Calculated results with some random noise added

According to approximate HSE06, B on the C site paired with O at a C site in 3C-SiC has a stabilization energy of the pair in B_C(-1) + O_C(+2) → B_C–O_C(+1) of 0.95 eV.